Machine-learning estimates, not calculations

ML-r²SCAN+rVV10 gives Pm-3m YPt3(110) on Fm-3m RaF2(111) (remark: this method failed a lab check: work of separation) an ideal work of separation (W_sep) of 1.7 J m⁻².
ML-r²SCAN+rVV10 gives Im-3m Fe(110) on I222 Ag2BaSnS4(100) (remark: this method failed a lab check: work of separation) an ideal work of separation (W_sep) of 2 J m⁻².
ML-r²SCAN+rVV10 predicts that Pnma Ca2Si(001) on Fm-3m CaS(100) has an ideal work of separation (W_sep) of 0.7 J m⁻².
ML-r²SCAN+rVV10 predicts that Ba3TiS5(001) (I4/mcm) covered by YIr2(100) (Fd-3m) (remark: this method failed a lab check: work of separation) has an ideal work of separation (W_sep) of 1.3 J m⁻².